Machine-learning estimates, not calculations

[ML-predicted r²SCAN+rVV10] orthorhombic Ti9Se2(010) on tetragonal AgYTe2(001) (remark: this method failed a lab check: work of separation): work of separation (WoS) = 1.03 J/m^2
[ML-predicted r²SCAN+rVV10] cubic LaRh2(111) on cubic ZnS(110) (remark: this method failed a lab check: work of separation): work of separation (WoS) = 1.51 J/m^2
[ML-predicted r²SCAN+rVV10] CuAu-type NbIr(101) on hexagonal MoN(11-20): work of separation (WoS) = 4.19 J/m^2
[ML-predicted r²SCAN+rVV10] cubic Pd3Sn(111) on orthorhombic BeSiN2(100) (remark: this method failed a lab check: work of separation): work of separation (WoS) = 2.35 J/m^2